{"compound": "rhombohedral MgPd4 (0001)", "space_group": "R-3m", "method": "ML-r2SCAN+rVV10", "specific surface energy [J m⁻²]": 1.7}
{"compound": "monoclinic O4Sn7V2 (001)", "space_group": "P2_1", "method": "ML-r²SCAN", "specific surface energy [J m⁻²]": 0.3}
{"compound": "triclinic CaNi4Sb7Sc18 (101)", "space_group": "P-1", "method": "ML-r²SCAN", "specific surface energy [J m⁻²]": 1.1}
{"compound": "Ba2O", "space_group": "R-3m", "system": "(11-20) surface", "method": "ML-r2SCAN+rVV10", "specific surface energy [J m⁻²]": 0.4}
{"compound": "monoclinic Ba6N2Rh (001)", "space_group": "C2/m", "method": "ML-r²SCAN", "specific surface energy [J m⁻²]": 0.2}
{"compound": "orthorhombic BiGaO3 (100)", "space_group": "Pna2_1", "method": "ML-r2SCAN+rVV10", "specific surface energy [J m⁻²]": 1.1}
{"compound": "tetragonal B4LaRe (110)", "space_group": "I4/mmm", "method": "ML-r²SCAN", "specific surface energy [J m⁻²]": 1.9}
{"compound": "SiO4Mo", "space_group": "Pmma", "system": "(100) surface", "method": "ML-r²SCAN", "specific surface energy [J m⁻²]": 1.1}
{"compound": "Sr4Al2Ge3SiN10", "space_group": "P21", "system": "(10-2) surface", "method": "ML-r²SCAN", "specific surface energy [J m⁻²]": 1.3}
{"compound": "cubic N8TmZr6 (331)", "space_group": "Fm-3m", "method": "ML-r²SCAN", "specific surface energy [J m⁻²]": 2.1}
{"compound": "Sc2ZrAl3", "space_group": "Imma", "system": "(103) surface", "method": "ML-GGA-PBEsol", "specific surface energy [J m⁻²]": 1.6}
{"compound": "monoclinic IrLi2O4 (112)", "space_group": "C2/m", "method": "ML-r²SCAN", "specific surface energy [J m⁻²]": 0.7}